Surrogate-model predictions

Q: What does surrogate HSE06 give for a single In interstitial with the S_O substitutional defect as its nearest neighbour in bixbyite In2O3 (remark: shallow levels aren't counted)?
A: The +3/+1 level, VBM-referenced is 2.47 eV.